ML estimates for possibly hypothetical materials

ML-r2SCAN predicts that crystalline CdRh deposited on a-ZrO2 (remark: a learned potential made the glass) has a unrelaxed work of separation of 1.07 J/m².
ML-r2SCAN gives BeCu deposited on a-HfO2 (remark: a learned potential made the glass) a unrelaxed work of separation of 2.73 J/m².